Estimates, from a fitted model

Columns: ML-estimated Debye temperature θ_D [K]; ML-estimated volume per atom [Å³ per atom]
GaPrSe: 260, 24
Bi4Nb2O11: 306, 14.2
AsNb$_{5}$Si$_{2}$: 429, 16.2
AsAu$_{2}$Si$_{2}$: 232, 18.6
HfSeTa: 262, 19.4
FeO$_{6}$RhSr$_{3}$: 392, 13.4
cubic GePd$_{2}$Tl (Fm$\bar{3}$m): 159, 17.0
C$_{3}$NbTaTi: 719, 10.8